Surrogate-model predictions

surrogate hybrid DFT (HSE06) run on diamond cubic Si (Fd-3m), Au on Si's site next to Sn on Si's site (remark: shallow levels aren't counted) finished: (0/+) donor level above the valence band = 0.26 eV
ML-predicted hybrid DFT (HSE06) run on alpha-quartz SiO2 (P3221), vacancy of Si next to interstitial vanadium (V, which isn't a vacancy) (remark: shallow levels aren't counted) finished: (3-/2-) triple acceptor level above the valence band = 6.54 eV
surrogate hybrid DFT (HSE06) run on 4H-silicon carbide, B_Si–N_i (remark: shallow levels aren't counted) finished: (-/0) acceptor level above the valence band = 2.06 eV
ML-hybrid DFT (HSE06) run on alpha-alumina, In_Al–Y_Al finished: binding energy (positive = bound) for neutral pair from neutral constituents = 0.05 eV
ML-hybrid DFT (HSE06) run on monoclinic hafnium oxide (P2_1/c), Ni_Hf–Li_i (remark: shallow levels aren't counted) finished: (-/0) acceptor level above the valence band = 1.42 eV
ML-hybrid DFT (HSE06) run on zinc-blende gallium arsenide (F-43m), N_As–Cr_i finished: binding energy (positive = bound) for N_As[0] + Cr_i[+] -> (N_As-Cr_i)[+] = 0.25 eV